Estimates, from a fitted model

# ML-estimated direct band gap [electron-volts]; ML-estimated tensile modulus [GPa]; ML-estimated band gap [eV]
NiIn2Te4: 0.77 39.8 0.61
PbCSeNCl: 3.45 29.9 3.1
Ga0.8Fe1.2O3: 2.64 208 2.1
K3In(BO3)2: 4.99 65 4.3
Sn5S6: 1.15 44.7 1.1
K2Ta4O11: 4.48 174 3.9
Ni2Sb2S7: 1.39 69 0.9
KFe2BiI4Br4: 1.99 18.2 2.2
CoSiAg2S4: 1.90 57 2.2
BaCuRhS4: 1.14 65 1.0
GaTe2Bi2ICl4: 1.79 25.1 1.3
KSrAsS4: 3.07 29.0 2.9
Au2SbP2: 0.68 80 0.52
Ca2SO4: 5.80 75 5.2
CuAsS2: 1.61 74 1.6
Ge0.2Be0.8S: 3.32 111 2.9
TaIO2: 1.84 100 2.0
In1.93Sn0.07O3.026: 3.43 170 3.6
MgNi2SO6: 4.35 144 4.1
PrH2Br: 2.84 58 2.6
SiAg4Te4: 1.15 26.5 1.3
Ta0.61Hf0.5N0.5O1.39: 1.74 299 1.4
Cu1.85Hg1.06Ge0.0102Sn1.0098S4.07: 1.02 63 0.9
InAs0.987Bi0.013 (space group F-43m): 0.56 70 0.35